These calculated values have been blurred a little, so none is exact.

According to approximate DFT-r2SCAN, the segregation energy (from the interior of Si) for substitutional Mg on Ge or Si sites at the Si0.5Ge0.5/Si(110) interface (1.19×10¹⁴ per cm²) (remark: another sort of site lies lower; the alloy is an ordered stand-in) equals -0.44 eV.
Going by approximate DFT-r2SCAN, the segregation energy (from the interior of Ge) for B substituting for Ge or Si at the Ge/Si(110) heterointerface (1.59×10¹⁴ per cm²) should be about 0.2 eV.
For the segregation energy (from the interior of Si0.75Ge0.25) of the Si0.75Ge0.25/Si(110) interface containing O interstitials (1.19×10¹⁴ per cm²) (remark: the alloy is an ordered stand-in), approximate DFT-HSE06 yields -0.1 eV.
Here the segregation energy (from the interior of InP) for interfacial Zn occupying Al or In lattice sites in the In0.5Al0.5As/InP(001) heterostructure (1.43×10¹⁴ per cm²) is given by approximate DFT-HSE06 as -0.17 eV.
[approximate DFT-r2SCAN] The segregation energy (from the interior of Si0.75Ge0.25) for substitutional Se on Ge or Si sites at the Si0.75Ge0.25/Si(001) interface (1.69×10¹⁴ per cm²) (remark: the alloy is an ordered stand-in) is about 0.05 eV.
Checked the approximate DFT-r2SCAN segregation energy (from the interior of Si) for Cu as an interstitial at the interface of Si0.5Ge0.5 on Si(110) (1.19×10¹⁴ per cm²) (remark: the alloy is an ordered stand-in) and got -0.01 eV.
In the approximate DFT-r2SCAN description of Cu as an interstitial at the interface of In0.25Ga0.75As on GaAs(001) (1.56×10¹⁴ per cm²), the segregation energy (from the interior of In0.25Ga0.75As) is about 0.13 eV.
For the segregation energy (from the interior of In0.5Al0.5P) of O in place of P at the interface of In0.5Al0.5P on In0.5Ga0.5P(001) (1.55×10¹⁴ per cm²), approximate DFT-HSE06 yields 0.0 eV.
The segregation energy (from the interior of In0.5Ga0.5P) that approximate DFT-r2SCAN assigns to Sc in place of Ga or In at the interface of In0.5Ga0.5P on GaAs(001) (1.56×10¹⁴ per cm²) is about 0.17 eV.
Note that the approximate DFT-HSE06 segregation energy (from the interior of GaAs) for interfacial Cd occupying Ga or In lattice sites in the In0.5Ga0.5P/GaAs(001) heterostructure (1.56×10¹⁴ per cm²) is about -0.12 eV.
Checked the approximate DFT-HSE06 segregation energy (from the interior of In0.5Ga0.5As) for Sn in place of Al, Ga or In at the interface of In0.5Al0.5As on In0.5Ga0.5As(001) (1.44×10¹⁴ per cm²) and got 0.01 eV.
Note that the approximate DFT-r2SCAN segregation energy (from the interior of Si0.5Ge0.5) for substitutional Zn on Ge or Si sites at the Si0.5Ge0.5/Si(001) interface (0.84×10¹⁴ per cm²) (remark: the alloy is an ordered stand-in) is 0.12 eV.
